Predictions of a model fitted to DFT for possibly hypothetical materials.

We ran ML-r2SCAN+rVV10 on Cs4H2Te [#65] and found that its hole mass is 1.93 m_e.
We ran ML-r²SCAN on ordered K0.125NaLi0.875SrO2 [#12] and found that its hole mass is 4.1 m_e.
We ran ML-r2SCAN+U on MnSnO4 [P2/c] and found that its hole mass is 3.22 m_e.
When CdCoBr4 [#20] is calculated with ML-r2SCAN+U+rVV10, the hole mass is 3.23 m_e.
We ran ML-r²SCAN on Na3LiHf2S6 [C2/m] and found that its hole mass is 0.99 m_e.
When C11H9N3O [#2] is calculated with ML-r2SCAN+rVV10, the hole mass is 7.2 m_e.
When ScAsSe4·H2Se [#2] is calculated with ML-r²SCAN, the hole mass is 1.48 m_e.
We ran ML-r²SCAN on RbS2H2F [#113] and found that its hole mass is 5.7 m_e.
We ran ML-r²SCAN on AgNb(PO4)2 [#164] and found that its hole mass is 7.1 m_e.
We ran ML-r²SCAN on K3Zn2PdF9 [P-3m1] and found that its hole mass is 1.94 m_e.
When MgFeMoO4 [P4122] is calculated with ML-r2SCAN+U, the hole mass is 4.9 m_e.
We ran ML-r2SCAN+rVV10 on CsBi2CuS4 [#36] and found that its hole mass is 1.55 m_e.
We ran ML-r²SCAN on LiMg2AlH6 [P1] and found that its hole mass is 0.92 m_e.
When CaLaCoO4 [#107] is calculated with ML-r2SCAN+U, the hole mass is 4.6 m_e.
When CaBi4Se9 [P2/c] is calculated with ML-r2SCAN, averaged at 300 K, over all directions, the mean hole mass is 0.87 mₑ.
When Sr16SbTe4As7 [#122] is calculated with ML-r2SCAN+rVV10, the hole mass is 1.06 m_e.
We ran ML-r²SCAN on K2Tl2B10O17 [#15] and found that its hole mass is 7.1 m_e.
We ran ML-r2SCAN+rVV10 on LiInSiSe4 [#1] and found that its hole mass is 1.16 m_e.
When Sr2ScO3Br [#129] is calculated with ML-r²SCAN, the hole mass is 2.01 m_e.
When BaYIO6 [#163] is calculated with ML-r²SCAN, the hole mass is 5.0 m_e.
We ran ML-r²SCAN on LiCu2Mg2V3O12 [#15] and found that its hole mass is 14.3 m_e.
When CaAgAlF6 [#163] is calculated with ML-r²SCAN, the hole mass is 10.4 m_e.
When CsNa2VS4 [I-42m] is calculated with an ML model of a calculation of effective masses (r2SCAN on HSE06's structure, without spin-orbit coupling), the mean hole mass is 2.31 mₑ.
We ran ML-r2SCAN+rVV10 on ordered Ga3Sn1.5Ge0.5Hg2Te9 [#161] and found that its hole mass is 1.18 m_e.
When Tl2PbTeCl2 [I4/mmm] is calculated with ML-r2SCAN+rVV10, the hole mass is 0.235 m_e.
When Ca2RhSbO6 [#2] is calculated with ML-r²SCAN, the hole mass is 2.83 m_e.
We ran ML-r2SCAN+rVV10, without spin-orbit coupling, averaged at 300 K, over all directions on GaSi2TeHS2 [#62] and found that its mean hole mass is 0.89 mₑ.
When K2NaCdCl5 [Cmc21] is calculated with ML-r2SCAN+rVV10, the hole mass is 4.7 m_e.
We ran ML-r2SCAN+U on NiW2O7 [#9] and found that its hole mass is 4.0 m_e.
When Ba3Ti2O7 [#139] is calculated with ML-r²SCAN, the hole mass is 2.63 m_e.
We ran ML-r²SCAN on ordered Tb4In0.5Ga1.5O9 [#14] and found that its hole mass is 5.7 m_e.
We ran ML-r2SCAN+rVV10 on Ag2ZnCl4 [#121] and found that its hole mass is 2.17 m_e.